Calculated results with some random noise added

Compound; System; Method; Remark; (+2/+3) CTL above the VBM [eV]
baddeleyite-type HfO2; N-Sc pair (N(O)–Sc(Hf)); approximate HSE06; N_O–Sc_Hf(+3) has rearranged away from the named sites; 1.52